# Neural-network predictions (not simulated directly)

formula  space group  case  method  wave-like tunneling share of κ_L in percent
TlNb2Y2NaO4  P3m1  at 300 K  ML-r2SCAN  1.8